formula  space group  case  functional  energy of formation [eV]
Sb(CH3)(N3)2  P-1  neutral N vacancy, N-rich  ML-r2SCAN+rVV10  0.5
AmMg7O12  Im-3  neutral Am vacancy, Am-rich regime  ML-r2SCAN+U  13.4
LiPO3  R-3  neutral O vacancy, O-rich regime  ML-r2SCAN+U  5.0
Ra6AgS5  P-3m1  neutral Ag vacancy, Ag-rich regime  ML-r2SCAN meta-GGA  -0.2
Sr3Fe2O6  I4/mmm  neutral Fe vacancy, Fe-rich regime  ML-r2SCAN meta-GGA  6.1
TaCrMnC2P  P63mc  neutral Ta vacancy, Ta-rich  ML-r2SCAN meta-GGA  4.2
Mn3SbC  Pm-3m  neutral Mn vacancy, Mn-rich regime  ML-r2SCAN meta-GGA  0.8
GaSn2O3(BO3)  P-1  neutral Ga vacancy, Ga-rich regime  ML-r2SCAN meta-GGA  5.4
V8In21Cu3  I4/mmm  neutral vanadium vacancy, V-rich regime  ML-r2SCAN meta-GGA  0.6
Bi7As6O21  R-3  neutral Bi vacancy, Bi-rich regime  ML-r2SCAN meta-GGA  -0.1
Nb4NiAs  P4/mcc  neutral Ni vacancy, Ni-rich  ML-r2SCAN meta-GGA  2.3
AsSSe  C2/m  neutral S vacancy, S-rich regime  ML-r2SCAN+rVV10  0.4
Ba6V3SbO16  R3m  neutral O vacancy, O-rich  ML-r2SCAN meta-GGA  2.6
Ti3AsN2  P63/mmc  neutral N vacancy, N-rich regime  ML-r2SCAN meta-GGA  3.1
TaNiAs2  Pnma  neutral Ta vacancy, Ta-rich regime  ML-r2SCAN meta-GGA  2.1
BaAg2SiS4  I222  neutral Si vacancy, Si-rich  ML-r2SCAN meta-GGA  4.3